(110) Nb₄Co₂Mn₅ surface (space group Ibam)
functional: ML-r²SCAN
work function: 3.99 eV